Neural-network predictions

When tetragonal Ag2RbAsO4 (I-42m, #121) is calculated with ML-r²SCAN, the high-frequency dielectric constant ε∞ (r2SCAN) is 3.69. We ran ML-r2SCAN with hybrid band edges on the a-Al0.9La0.1O0.91N0.39/InAs interface (remark: a learned potential made the glass; this method failed a lab check) and found that its conduction band discontinuity ΔEc (positive if higher in Al0.9La0.1O0.91N0.39) is 3.16 eV. We ran ML-HSE06 + spin-orbit coupling on the interface of Ga0.5Al0.5P with Al0.625Ga0.375As0.5Sb0.5, pseudomorphic on InP(001) (remark: this method failed a lab check) and found that its valence band discontinuity ΔEv (positive if higher in Al0.5Ga0.5P) is -0.45 eV. When amorphous Nb46Al40La9Si5 oxide is calculated with ML-r2SCAN+rVV10 (remark: a learned potential made the glass), the dens. is 4.22 g/cm³. When the (010) monoclinic AlYO3 surface (C2/c, #15) is calculated with ML-r²SCAN, the ionization energy is 6.31 eV. We ran ML-r²SCAN on Zr5Si3 on β-Ga2O3(100) and found that its interfacial energy γ is -2.19 J m-2. When a H interstitial (H_i) in monoclinic Al3ScN4 (Cm, #8) is calculated with an ML model of the study of a defect (r2SCAN, against HSE06's band edges) (remark: further charges may be stable), the ΔEf of the defect at midgap under optimal growth conditions for its formation is 1.40 eV. When the a-Ta0.7Zr0.3O2.35/monolayer MoS2 interface is calculated with ML-r2SCAN with hybrid band edges (remark: a learned potential made the glass; this method failed a lab check), the conduction band discontinuity ΔEc (positive if higher in Ta0.7Zr0.3O2.35) is 1.28 eV. We ran ML-HSEsol on hexagonal Ca2LiGeH (P63/mmc, #194) and found that its formation enthalpy is -0.61 eV/atom. We ran ML-r2SCAN+rVV10 with HSE06 band edges on the Au(111)/ScN(001) interface and found that its n-type barrier height is 0.18 eV. We ran ML-r2SCAN+rVV10 with HSE06 band edges on the TiS2–monolayer GeSe interface (remark: this method failed a lab check) and found that its n-type barrier height is 1.83 eV. We ran ML-r2SCAN with hybrid band edges on the a-Si0.8Tm0.2O1.9/In2AsP interface (remark: a learned potential made the glass; this method failed a lab check; 4f levels left out) and found that its conduction band discontinuity ΔEc (positive if higher in Si0.8Tm0.2O1.9) is 4.34 eV. When SrCuZn (C2/m) is calculated with ML-r²SCAN, the plasma energy ħω_p is 4.33 eV. When orthorhombic CuTe5 (Cmcm, #63) is calculated with ML-r2SCAN+rVV10, the formation enthalpy is 0.05 eV/atom. When the interface of SrTiO3 with Ag0.5K0.5NbO3, pseudomorphic on NdScO3(001) is calculated with an ML model of a dielectric-dependent hybrid + spin-orbit coupling (remark: this method failed a lab check), the valence band discontinuity ΔEv (positive if higher in SrTiO3) is -0.08 eV. We ran ML-r2SCAN+rVV10 on I4/mcm Ta5Ge3(101) on Cmce Bi2TeO6(110) (remark: this method failed a lab check) and found that its work of separation is 4.11 J m-2. We ran ML-r2SCAN with HSE06's shift on Te0.57In0.25B0.1Se0.08 glass (remark: a learned potential made the glass; this method failed a lab check) and found that its predicted band gap energy by the Tauc method is 0.95 eV. We ran ML-r2SCAN+rVV10 on S0.82Te0.11Si0.07 glass (remark: a learned potential made the glass) and found that its Young's modulus of elasticity is 11.3 GPa. We ran ML-HSE06 on a F dopant on a Se site (F_Se) in trigonal ZrSeS (P-3m1, #164) (remark: further charges may be stable) and found that its (+1/0) charge transition level above the VBM is 1.15 eV. We ran ML-r2SCAN with HSE06's shift on Zn0.75In0.15Si0.1O1.18 glass (remark: a learned potential made the glass; this method failed a lab check) and found that its predicted band gap energy by the Tauc method is 2.40 eV. We ran ML-HSE06 on BiAlWO6 (P31c) and found that its high-frequency dielectric constant ε∞ is 4.76. We ran ML-r²SCAN on crystalline Mg3Sc on a-HfO2, with 4.5 O/nm² at the interface (remark: a learned potential made the glass; this method failed a lab check) and found that its effective work function is 3.34 eV. When amorphous Si92Zr8 oxynitride with 46% N is calculated with ML-r2SCAN+rVV10 (remark: a learned potential made the glass), the Young's modulus of elasticity is 150 GPa. We ran ML-PBEsol on the (110) surface of Nb5Te4 (I4/m) and found that its work function Φ is 3.91 eV.